Predictions of a model fitted to DFT for materials that may not exist (not calculations):

Within ML-r2SCAN with HSE06's shift, a-Zr0.68Hf0.32O0.8N0.8 (remark: a learned potential made the glass; this method failed a lab check) is found to have a predicted optical band gap (Tauc) of 3.0 eV.
amorphous Al39Zr31Hf19Cu11 oxide was studied in ML-r2SCAN with HSE06's shift (remark: a learned potential made the glass; this method failed a lab check), where its predicted optical band gap (Tauc) equals 4.8 eV.
Sn83In8Sb9 amorphous alloy (at.%) was studied in ML-r2SCAN with HSE06's shift (remark: a learned potential made the glass; this method failed a lab check), where its predicted optical band gap (Tauc) equals 0.4 eV.
a-Ta2O5–GeO2 (61.3 mol% Ta2O5, 38.7 mol% GeO2) was studied in ML-r2SCAN with HSE06's shift (remark: a learned potential made the glass; this method failed a lab check), where its predicted optical band gap (Tauc) equals 4.8 eV.
Within ML-r2SCAN with HSE06's shift, a-Zr0.82La0.18O0.76N0.76 (remark: a learned potential made the glass; this method failed a lab check) is found to have a predicted optical band gap (Tauc) of 3.0 eV.
a-Ag46Ge13Sb30S11 (at.%) was studied in ML-r2SCAN with HSE06's shift (remark: a learned potential made the glass; this method failed a lab check), where its predicted optical band gap (Tauc) equals 0.6 eV.
a-Hf0.88La0.07Lu0.05O0.78N0.78 was studied in ML-r2SCAN with HSE06's shift (remark: a learned potential made the glass; this method failed a lab check), where its predicted optical band gap (Tauc) equals 3.2 eV.
a-Bi2O3–GeO2–In2O3 (55.5 mol% Bi2O3, 31.9 mol% GeO2, 12.6 mol% In2O3) was studied in ML-r2SCAN with HSE06's shift (remark: a learned potential made the glass; this method failed a lab check), where its predicted optical band gap (Tauc) equals 3.3 eV.
Within ML-r2SCAN with HSE06's shift, a-HfO2–SiO2–Al2O3 (57.1 mol% HfO2, 33 mol% SiO2, 9.9 mol% Al2O3) (remark: a learned potential made the glass; this method failed a lab check) is found to have a predicted optical band gap (Tauc) of 5.8 eV.
a-Hf10Sn3Ge43Se44 (at.%) was studied in ML-r2SCAN with HSE06's shift (remark: a learned potential made the glass; this method failed a lab check), where its predicted optical band gap (Tauc) equals 0.9 eV.
a-Mg13Te87 (at.%) was studied in ML-r2SCAN with HSE06's shift (remark: a learned potential made the glass; this method failed a lab check), where its predicted optical band gap (Tauc) equals 0.7 eV.
Within ML-r2SCAN with HSE06's shift, a-Si0.66Al0.34O0.6N0.82 (remark: a learned potential made the glass; this method failed a lab check) is found to have a predicted optical band gap (Tauc) of 5.0 eV.
amorphous Mg49Ti40Al11 oxide was studied in ML-r2SCAN with HSE06's shift (remark: a learned potential made the glass; this method failed a lab check), where its predicted optical band gap (Tauc) equals 4.4 eV.
Within ML-r2SCAN with HSE06's shift, a-Ga2O3–SiO2–In2O3 (34.6 mol% Ga2O3, 49.6 mol% SiO2, 15.8 mol% In2O3) (remark: a learned potential made the glass; this method failed a lab check) is found to have a predicted optical band gap (Tauc) of 3.7 eV.
Within ML-r2SCAN with HSE06's shift, a-Ta2O5–SrO–HfO2 (63.9 mol% Ta2O5, 31.1 mol% SrO, 4.9 mol% HfO2) (remark: a learned potential made the glass; this method failed a lab check) is found to have a predicted optical band gap (Tauc) of 4.8 eV.
Within ML-r2SCAN with HSE06's shift, a-P2O5–B2O3–BaO (39 mol% P2O5, 23.6 mol% B2O3, 37.4 mol% BaO) (remark: a learned potential made the glass; this method failed a lab check) is found to have a predicted optical band gap (Tauc) of 7.2 eV.